Output of a DFT surrogate for known or invented materials

Calculations on NaPd3O8 [P-1] with ML-r2SCAN+U (remark: without LO-TO splitting) yield an ω_max(Γ) of 742 cm^-1.

Calculations on AgF₄Rh [P2₁/c] with ML-DFT (r2SCAN) (remark: without LO-TO splitting) yield an ω_max(Γ) of 557 cm^-1.

Calculations on OS [Fm-3m] with ML-r2SCAN+U (remark: without LO-TO splitting) yield an ω_max(Γ) of 594 cm^-1.

Calculations on Ba₃MoO₉Ti₂ [C2/m] with ML-r2SCAN+U (remark: without LO-TO splitting) yield an ω_max(Γ) of 760 cm^-1.

Calculations on Se₉Ta₂ [C2/c] with ML-r2SCAN+rVV10 (remark: without LO-TO splitting) yield an ω_max(Γ) of 312 cm^-1.

With ML-DFT (r2SCAN), we obtain for Ag₅Pt₃ [C2/c] (remark: without LO-TO splitting) an ω_max(Γ) of 198 cm^-1.

With ML-r2SCAN+U, we obtain for Cu₇F₄₃Hg₂La₇Mn [C2/c] (remark: without LO-TO splitting) an ω_max(Γ) of 574 cm^-1.

Calculations on B₂N₂Se [P2₁] with ML-hybrid DFT (HSE06) (remark: without LO-TO splitting) yield an ω_max(Γ) of 1484 cm^-1.

Calculations on MoO₄Te [Cmmm] with ML-r2SCAN+U (remark: without LO-TO splitting) yield an ω_max(Γ) of 732 cm^-1.

Calculations on B₂Ca₂O₅ [Fmmm] with ML-DFT (r2SCAN) (remark: without LO-TO splitting) yield an ω_max(Γ) of 1409 cm^-1.

With ML-DFT (r2SCAN), we obtain for C₂OZr₆ [Pnnm] (remark: without LO-TO splitting) an ω_max(Γ) of 557 cm^-1.

With ML-r2SCAN0, we obtain for Sr(FO₃)₂·H₂O [P2₁/c] (remark: without LO-TO splitting) an ω_max(Γ) of 3775 cm^-1.

With ML-DFT (r2SCAN), we obtain for K4AgF5 [I4/m] (remark: without LO-TO splitting) an ω_max(Γ) of 293 cm^-1.

Calculations on Ag₄K₄ScTe₁₆Y₇ [R-3m] with ML-r2SCAN+rVV10 (remark: without LO-TO splitting) yield an ω_max(Γ) of 203 cm^-1.

Calculations on Pr2CoMo2O9 [Ccc2] with ML-r2SCAN+U (remark: without LO-TO splitting) yield an ω_max(Γ) of 806 cm^-1.

With ML-DFT (r2SCAN), we obtain for Ca2MgGa2P4 [C2/m] (remark: without LO-TO splitting) an ω_max(Γ) of 366 cm^-1.